Calculated results with some random noise added

| Compound | Case | Method | Remark | Pairing energy (neutral defects, positive if bound) [eV] |
|---|---|---|---|---|
| m-HfO₂ | S-vacancy pair (S_O–V_O) | approximate hybrid DFT (HSE06) | a level of S_O–v_O may be missing | 1.19 |